Surrogate-model predictions

{"compound": "4H-SiC", "space_group": "P63mc", "system": "1NN complex of one Be atom in place of a host Si atom with the Ni_C substitutional defect", "method": "ML-estimated HSE06", "complex binding energy for total charge 0 [eV]": 3.24}
{"compound": "HfO2", "space_group": "Pca21", "system": "complex of La occupying one Hf site and interstitial Cr at nearest-neighbour separation", "method": "ML-predicted HSE06", "remark": "shallow levels aren't counted", "transition level above valence band (+3/+2) [eV]": 1.41}